Estimates for ideal, clean interfaces

I41/amd Sn(101) deposited on Cmcm CsCuO(110)
functional: surrogate r2SCAN+rVV10
remark: this method failed a lab check: work of separation
ideal work of separation: 0.34 J m-2

P63/mcm Zr5Ge3(10-10) deposited on P6/mmm NbAu2(10-11)
functional: surrogate r2SCAN+rVV10
ideal work of separation: 3.76 J m-2

CoAl(110) on top of HfO2(110) (polar orthorhombic hafnia structure)
functional: surrogate r2SCAN+rVV10
remark: this method failed a lab check: a work of adhesion's change between two substrates
ideal work of separation: 1.84 J m-2

Pm-3m ScPt(111) deposited on Pm-3m HoRh(100)
functional: surrogate r2SCAN+rVV10
ideal work of separation: 3.79 J m-2

Pbcn Mo2C(010) deposited on Pm-3m YAg(110)
functional: surrogate r2SCAN+rVV10
ideal work of separation: 3.6 J m-2

C2/m Ni3Sn4(100) deposited on I-42d MgGeP2(110)
functional: surrogate r2SCAN+rVV10
remark: this method failed a lab check: work of separation
ideal work of separation: 2.04 J m-2

Pm-3m ThRh3(111) deposited on Fm-3m ThN(111)
functional: surrogate r2SCAN+rVV10
ideal work of separation: 3.9 J m-2

I4/mcm CuAl2(101) deposited on P21/c HfO2(111)
functional: surrogate r2SCAN+rVV10
remark: this method failed a lab check: work of separation
ideal work of separation: 1.35 J m-2

Pm-3m HfRu(110) on Fm-3m K2Te(110)
functional: surrogate r2SCAN+rVV10
remark: this method failed a lab check: work of separation
ideal work of separation: 1.02 J m-2

Na(110) on top of MgWO4(−111) (wolframite structure)
functional: surrogate r2SCAN+rVV10
remark: this method failed a lab check: a work of adhesion's change between two substrates
ideal work of separation: 0.8 J m-2

Re(0001) on Ti-ended Ti5Si3(0001) (Mn5Si3 structure)
functional: surrogate r2SCAN+rVV10
remark: this method has passed no lab check, and failed one on pairs that react
ideal work of separation: 4.06 J m-2

I4/mmm Na4OI2(001) deposited on R-3m CuAlO2(11-20)
functional: surrogate r2SCAN+rVV10
ideal work of separation: 0.58 J m-2

C2/m Nb2Se(001) on P-62m Yb3Si5(10-11)
functional: surrogate r2SCAN+rVV10
ideal work of separation: 1.54 J m-2

Fm-3m Pt(100) deposited on I4/mcm KInTe2(110)
functional: surrogate r2SCAN+rVV10
remark: this method failed a lab check: work of separation
ideal work of separation: 2.34 J m-2

In(101) on top of MoN(10−11) (δ-MoN structure)
functional: surrogate r2SCAN+rVV10
remark: this method has passed no lab check, and failed one on pairs that react
ideal work of separation: 2.07 J m-2

Pm-3m PdCu3(110) deposited on P63/mmc Ti(10-11)
functional: surrogate r2SCAN+rVV10
ideal work of separation: 4.53 J m-2

Fm-3m LiI(111) deposited on R-3m KSmS2(0001)
functional: surrogate r2SCAN+rVV10
ideal work of separation: 0.67 J m-2

I4/m Ti5Se4(100) on P4/nmm Ta2Se(001)
functional: surrogate r2SCAN+rVV10
ideal work of separation: 0.46 J m-2

P63mc MgTe(11-20) deposited on P63mc ZnO(11-20)
functional: surrogate r2SCAN+rVV10
ideal work of separation: 0.97 J m-2

Pm-3m LiTl(110) deposited on F-43m GaAs(110)
functional: surrogate r2SCAN+rVV10
remark: this method failed a lab check: work of separation
ideal work of separation: 0.98 J m-2

C2/m Ga2O3(100) deposited on I-4 ZnAl2Te4(100)
functional: surrogate r2SCAN+rVV10
ideal work of separation: 0.2 J m-2

Pt3Sn(111) on top of HfSiO4(101) (zircon structure)
functional: surrogate r2SCAN+rVV10
remark: this method failed a lab check: a work of adhesion's change between two substrates
ideal work of separation: 1.31 J m-2

Im-3m Na(110) deposited on R-3c Ga2O3(10-11)
functional: surrogate r2SCAN+rVV10
remark: this method failed a lab check: work of separation
ideal work of separation: 1.48 J m-2

Fm-3m Ir2P(110) deposited on Fm-3m Tl2PtCl6(110)
functional: surrogate r2SCAN+rVV10
remark: this method failed a lab check: work of separation
ideal work of separation: 0.74 J m-2